Estimates, from a fitted model

# ML-estimated total thermal conductivity [W/(m K)]; ML-estimated Youngs modulus [GPa]; ML-estimated highest Γ-point phonon frequency [cm⁻¹]; ML-estimated atomic volume [Å³ per atom]
CoSb0.7Cl0.3S | 2.46 125 393 17.3
ScRu3.15Si0.85 | 11.0 252 408 14.7
BrO | 2.15 14.8 718 22
Ca2Cu2As2O (I4/mmm) | 3.12 93 416 17.5
Sr0.3Be0.7Se | 3.81 86 535 21
Cd0.98Be0.02Te | 3.26 38.4 240 33
GeCu2O3 | 2.64 68 781 12.3
Ti0.25Zr0.25Hf0.25Sn0.2475Si0.0025O2 | 2.80 202 794 11.5
Cs3Cl5Br2 | 0.451 11.3 304 37
Cu3NbS3.11Se0.89 | 2.98 66 428 21
BiPSe3 | 0.90 38.1 453 27
TiSe1.9S0.1 | 3.02 57 328 22
Cd0.84Sr0.16F2 | 1.60 79 399 13.4
LiSiTe3 | 1.21 24.6 465 29
Li2NaAs | 3.41 61 361 18.3
CsLi2AlS3 | 1.21 40.4 520 23